Estimates, from a fitted model

Columns: ML-estimated forbidden gap [eV]; ML-estimated average atomic volume [Å³ per atom]; ML-estimated bulk modulus [GPa]
Sn0.19TePb0.81 | 0.12 32.9 41.0
Cr2Fe2P2Se9 | 0.93 22.1 36.7
BiSb7Te12 | 0.21 32.1 37.9
Mg3Ga8S15 | 3.51 21.0 49.4
Tl2SeBr6 | 2.04 31.3 19.3
Si3Cd4S9Cl2 | 3.12 22.9 39.5
Pb0.24Sr2.76Ti2O5F4 | 3.43 12.90 99
KSrAs | 1.02 33.7 28.5
Ge0.15AsP0.85Ir | 0.91 16.30 187
CsAg0.3Li0.7S | 3.01 28.8 23.2
CsSn0.95Ge0.05Br3 | 1.79 38.5 17.7
ZnIn2Se1.99S2.01 | 2.19 25.1 40.2
K2PtI6O18 | 2.41 15.58 29.7
Ho0.92Lu0.08FeO3 | 2.06 11.30 185
Na2In2GeTe6 | 1.46 34.1 17.7
AlMo4O8 | 1.15 10.86 201
NaLi3Ge0.1Si0.9O4 | 6.66 10.19 73
Li6Ge2Se7 [C2/c, #15] | 2.36 22.4 29.8
NaEu2NO5 | 2.31 13.18 78
Zn3Ga8TeS14 | 3.27 21.7 52
Gd0.68Eu0.32VO4 | 3.23 13.90 123
KSc3P2S10 | 2.39 22.8 33.8
CuAs15 | 0.81 22.8 45.5
Rb2TeBr5.82Cl0.18 | 2.05 34.8 15.1
Al0.07Bi1.93O3 [C2/m, #12] | 3.04 16.23 63
Ba3Se7Ge2 | 2.09 30.5 30.3
Sr2Ba(BO3)2 | 5.83 14.10 70
Sr8.007Ge2.043Bi7.949Se6S18 | 1.09 26.3 42.6
Tb4AlPS9 | 2.45 21.2 68
K3Al2P3S12 | 3.20 25.2 19.0
Sr2MgSb2 [Cmc21, #36] | 1.20 33.4 34.4
Ca2FeIrO6 | 0.54 11.35 171